| Crystal | Symmetry | Theory | Highest phonon frequency [cm-1] |
|---|---|---|---|
| ZnSiO2 | P1 | ML-r²SCAN | 1047 |
| SrCd4Se5 | C2/m | ML-r²SCAN+rVV10 | 207 |
| Sr2PtZrO6 | Fm-3m | ML-r²SCAN | 848 |
| Rb2Na3BiOsF13 | P2_1/c | ML-r²SCAN | 604 |
| Cu2FeTaO6 | P2_1/c | ML-r²SCAN | 778 |
| Sr2SmZrPO4 | P-1 | ML-r²SCAN | 671 |
| filled skutterudite YRu4P12 | - | ML-r²SCAN | 466 |
| Sn3As3PSe9 | P2_1/m | ML-r²SCAN+rVV10 | 367 |
| Cs2TiO3 | Cmcm | ML-r²SCAN | 831 |
| Ba2GeF8 | C2/m | ML-r²SCAN | 653 |
| BaNiIn2 | Cmcm | ML-r²SCAN | 179 |
| ordered MgCu2Te0.25SeS1.75 | P-1 | ML-r²SCAN+rVV10 | 373 |
| Cu2GaSbSe4 | I-42m | ML-r²SCAN | 241 |
| Na2Al4O7 | I4_1cd | ML-r²SCAN | 1001 |
| Ag2SiO3 | P212121 | ML-r²SCAN | 1033 |
| BaSiNiO5 | P2_1/c | ML-r²SCAN | 1007 |
| Sr3In3P5 | Fd-3m | ML-r²SCAN | 330 |
| MgBe4Se5 | I-4 | ML-r²SCAN+rVV10 | 579 |
| BaNb2O3(PO4)2 | I4_1md | ML-r²SCAN | 1220 |
| Ba8N4Se | F-43m | ML-r²SCAN | 380 |
| NaNbS6 | Cmcm | ML-r²SCAN+rVV10 | 547 |
| CaRhV | F-43m | ML-r²SCAN | 287 |
| Sr8Zr3Sb4Se24 | I4/mmm | ML-r²SCAN | 274 |
| Tl2Ga4SnSb2TeS3 | I-42m | ML-r²SCAN+rVV10 | 337 |
| IrAs2 | P2_1/c | ML-r²SCAN | 317 |
| ZnNb2O3(NO4)2 | C2/c | ML-r²SCAN | 1552 |
| ordered NiBa0.5Sr0.5O2 | Fmm2 | ML-r²SCAN | 657 |
| RaHfF6 | P2_1/c | ML-r²SCAN | 598 |
| TlY2CuS4 | Cmcm | ML-r²SCAN | 337 |
| ordered Mg0.75Hg0.25S | Pmn2_1 | ML-r²SCAN+rVV10 | 410 |
| CoSiTeO6 | P-31c | ML-r²SCAN+U | 824 |
| LaYSi4 | R-3m | ML-r²SCAN | 390 |